Learned estimates of DFT results for real and hypothetical materials (not first-principles results)

ML-r2SCAN predicts that Ca2Al2O5 in P212121 has a longitudinal sound speed of 8.13 km/s.
ML-r2SCAN+U predicts that CrVTc2O6 in #146 has a longitudinal sound speed of 7.57 km/s.
ML-r2SCAN predicts that WHg7As8P8 in #1 has a longitudinal sound speed of 2.73 km/s.
ML-r2SCAN gives V6PtSb in Pm-3 a longitudinal sound speed of 5.73 km/s.
ML-r2SCAN predicts that Ca5PdGa2 in I4/mcm has a longitudinal sound speed of 4.01 km/s.
ML-r2SCAN predicts that Li7GaSn3Te14Rh7 in C2/m has a longitudinal sound speed of 3.73 km/s.
ML-r2SCAN gives Mg2Al15Zn3Ni20 in P4/mmm a longitudinal sound speed of 6.31 km/s.
ML-r2SCAN+U gives Mg4Mo2O9 in #15 a longitudinal sound speed of 7.55 km/s.
ML-r2SCAN predicts that Ti6Sr2N in #164 has a longitudinal sound speed of 5.18 km/s.
ML-r2SCAN predicts that Hf3ScTi16At20 in #11 has a longitudinal sound speed of 2.53 km/s.
ML-r2SCAN predicts that Zn2Al2O5 in C2/m has a longitudinal sound speed of 7.31 km/s.
ML-r2SCAN predicts that Sr3MgAlGa2Pd3 in #156 has a longitudinal sound speed of 3.66 km/s.
ML-r2SCAN predicts that La8RhAl2 in #12 has a longitudinal sound speed of 3.10 km/s.
ML-r2SCAN gives Sr3Te2O9 in #194 a longitudinal sound speed of 4.79 km/s.
ML-r2SCAN gives Sr2Mo2O5 in #55 a longitudinal sound speed of 6.18 km/s.
ML-r2SCAN predicts that Tb3Sc15Ti3Al12Ga11 in Pnma has a longitudinal sound speed of 5.96 km/s.
ML-r2SCAN+rVV10 gives Ra6La4GeAs5 in #36 a longitudinal sound speed of 2.93 km/s.
ML-r2SCAN predicts that Sc4Pt3Zn in #199 has a longitudinal sound speed of 4.23 km/s.
ML-r2SCAN predicts that C3Ir in #44 has a longitudinal sound speed of 6.87 km/s.
ML-r2SCAN predicts that Sm3GaO6 in #14 has a longitudinal sound speed of 5.77 km/s.
ML-r2SCAN gives Ca2PIn8 in #123 a longitudinal sound speed of 3.41 km/s.
ML-r2SCAN+U predicts that Co2ScBiO6 in #146 has a longitudinal sound speed of 6.21 km/s.
ML-r2SCAN gives Zn3In7 in #12 a longitudinal sound speed of 2.82 km/s.
ML-r2SCAN gives InPt6Cu in P4/mmm a longitudinal sound speed of 4.15 km/s.